crystal  symmetry  method  estimated energy band gap [eV]
NiGaGe  R-3m, no. 166  ML-HSE06  0.00
Si3As4  P6_3/m, no. 176  an ML model of an optimally tuned hybrid  1.30
calcium monoaluminate  Pnma, no. 62  ML-HSEsol  6.80
SeBr2O6  C2/c  ML-HSE06  3.45
La6MoO12  R-3, no. 148  ML-HSE06  3.66
PbLa5O7(NO3)4F  P1, no. 1  ML-HSE06  3.30
RbInSn4I2Cl8  I4/mcm  ML-HSE06  2.71
Tl2UBr5  Pnma, no. 62  ML-HSE06  2.89
AlCr2H2AuS6  Pnma  ML-HSE06  1.50
(H3S)TaS3·2H2O  P2_12_12_1, no. 19  ML-HSE06  3.22
K2ZnGeS4  Pc, no. 7  ML-GW (G₀W₀@HSE06)  4.77
KCs2As  Pmmn  ML-DD-r2SCANH with spin-orbit coupling  1.14
KSb3S6  C2/c, no. 15  an ML model of an optimally tuned hybrid with spin-orbit coupling  2.15
Ba9Bi2As3P  P6_322, no. 182  ML-HSEsol  1.06
AgIrVO6  P-31c, no. 163  ML-HSE06  0.53
AgSbN2  C2/c, no. 15  ML-G0W0 with spin-orbit coupling  1.35